Estimates, from a fitted model

# ML-estimated Debye temperature [K]; ML-estimated thermal conductivity [W/(cm K)]
Ce₀.₉₆Cu₀.₀₄ is 139, 0.092
Pt₂Ti₄O is 318, 0.0265
CuAl₂Tb is 390, 0.309
Mo₃CdAl₂ is 402, 0.144
Tl₀.₀₅In₀.₉₅ is 113, 0.52
TaTiPN₃ is 609, 0.070
Y₂Cu₃Si₃O₁₂ is 518, 0.0434
Si₃Ca is 511, 0.181
TaAg3SnTe4Se is 132, 0.00411
Sr₀.₉₉Nd₀.₀₁Rh₂ is 241, 0.200
K2Cr3P3 is 279, 0.0500
ScPPt₀.₀₅Rh₀.₉₅ is 333, 0.066
La6Nb6SnN13 is 433, 0.078
AgSe₂ is 186, 0.059
Li4As6Rh7 is 308, 0.124
Zn₂Se is 234, 0.0447
Au₀.₃Pt₀.₇ is 219, 0.53
ZrScHf is 251, 0.156
Ru₄Cu₃BaO₁₂ is 472, 0.053
Ti₂Si₂NiRu is 451, 0.0440
CsInO2 is 249, 0.0302
Rb₂SiAs₂ is 167, 0.0135
Pd₂.₅₄₈₈Ni₀.₂₈₃₂Cu₀.₂₁₆Ir₀.₉₅₂ is 307, 0.429
NbSe1.45S0.55 is 230, 0.0472
NiLa₂BaO₅ is 333, 0.0220
WLi₄S₅ is 237, 0.0258
HgCuAuGeSe₄ (I4̄) is 185, 0.0081
B₃W₇ is 448, 0.339
GeB₂Ir₂ is 293, 0.105
Ga₂Al₃Gd is 334, 0.191
ZrPt2 is 248, 0.143
V2CoSe4 is 277, 0.0282